- PbP6N12H4 (P1): ML-DFT-HSE06 optical permittivity ε_opt 4.03